Formula & Space group & Functional & Phonon-limited resistivity at 300 K [μΩ cm] \\
\hline
Sc3CuS & P-42m & ML-r2SCAN & 122 \\